Rough figures, taken from calculations and perturbed at random

{"compound": "HfZrO4", "space_group": "Pc", "system": "complex of the La_Zr substitutional defect and one La atom in place of a host Zr atom at nearest-neighbour separation, an ordered alloy", "method": "approximate HSE06", "remark": "La_Zr–La_Zr(+1) has rearranged away from the named sites; the host may rearrange around La_Zr–La_Zr(+1); a lower state of La_Zr–La_Zr(+1) may be missing; the host may rearrange around La_Zr(+1)", "association energy for La_Zr(0) + La_Zr(+1) → La_Zr–La_Zr(+1) [eV]": 0.95}
{"compound": "monoclinic ZrO2", "system": "Hf_Zr-N_O pair", "method": "approximate HSE06", "transition level for +2/-1 relative to the VBM [eV]": 2.29}